Neural-network predictions for materials that may not exist (not first-principles results)

Calculations on GaSb/InSb0.125As0.875, pseudomorphic on In0.75Al0.25As(110) with ML-HSE06 + SOC (remark: this method failed a lab check) yield a VBM of GaSb relative to InAs0.875Sb0.125 of 0.46 eV.

With ML-DFT-r2SCAN, we obtain for SrTa3O7N in Cm an effective mass of holes of 3.21 m₀.

With ML-DFT-r2SCAN, we obtain for RaSr4O5 in R-3m (temperature: 300) a Tr(κL)/3 of the isotopically pure material at 300 K (BTE, r2SCAN functional) of 3.4 W m-1 K-1.

With ML-DFT-HSE06, we obtain for NiHf2S4 in No. 8 a predicted E_gap of 0.82 eV.